Task: estimate the ML-r2SCAN+rVV10 result for the K$_{2}$MgH$_{4}$ (001)/Cu$_{2}$ZnSnS$_{4}$ (100) interface (remark: this method failed a lab check).
Answer: ideal work of separation (W$_{sep}$) 0.19 J m-2

Task: estimate the ML-r2SCAN with HSE06 band edges result for an Er/6H-SiC (000$\bar{1}$) Schottky contact (remark: this method failed a lab check; 4f levels left out).
Answer: n-type SBH 1.95 eV